Estimates, from a fitted model

Columns: ML-estimated volume modulus [gigapascals]; ML-estimated volume per atom V₀ [Å³/atom]; ML-estimated thermal conductivity [W/(m K)]; ML-estimated temperature of fusion [K]; ML-estimated highest Raman-active frequency [meV]
Fe2.925Ca0.081Mg0.069Al1.52Ga0.38Si3O12 = 179 9.71 3.8 1700 125
Fe0.8256Mo0.2064Nb3Se6 (P6322) = 81 19.74 2.0 1500 38.2
FeO6Sb2 = 178 11.37 13 1600 93.9
Ir7Ga3 = 281 14.14 10 1700 31.0
NiTe0.85S0.15 = 85 17.89 13 1200 35.5
Si13O2 = 95 18.01 12 1400 77.9
SiC1.017Ge0.0045P0.0105 (P63mc) = 212 10.40 190 2700 111
Fe0.99Sn0.01 = 159 11.89 66 1700 37.6
SmMnTe3 = 48.7 28.2 0.9 1400 23.2
Fe3Cr2Ge3O12 = 170 10.50 4.1 1700 100
BiSe0.06Te0.94 = 38.8 33.6 0.73 820 17.0
LiCoRh6O11 = 201 10.46 6.2 1600 83.8
Ir2Y4O (Fd-3m) = 118 20.8 1.9 1800 46.8
K2B8O13 (P21/c) = 32.1 11.47 3.9 960 199
ZnMgSi = 66 18.60 9 1200 35.5
GdNaGe2O6 = 93 13.16 2.9 1600 107
Co2.4Cu0.6O4 = 187 9.45 8 1500 83.6
Nb0.5454Mo0.3636B2 = 285 8.69 70 3000 105
ErTeBr = 25.1 33.5 1.8 1500 22.7
CdSr2Sb2 (P63/mmc) = 37.5 33.2 1.0 1300 20.5
Pt3EuSe4 = 86 21.1 3.1 1400 28.3
Sr0.8Hg0.2CS3 = 30.9 22.3 0.9 910 141
Ag0.96Sn0.04 (P63/mmc) = 100 17.26 150 1100 20.9
GeLiO2 (P21/c) = 65 11.50 5.7 1200 101
SrMnH9 = 32.3 9.01 2.2 710 262
TaN0.49O0.49 = 305 11.24 22 2400 72.7
S29.4Zn0.6H18 = 9.6 17.74 1.7 340 272
Ag2HClO (Pnma) = 40.2 15.89 0.61 660 212
MnNdGe2 = 84 19.48 3.3 1500 31.8
Ni2Mo3C0.45N0.55 = 340 12.11 10 1800 77.6
Sb9Tl2Te6 = 35.8 31.8 0.76 770 18.4
TaNi1.7Ga0.3 = 222 13.31 7.6 1700 39.5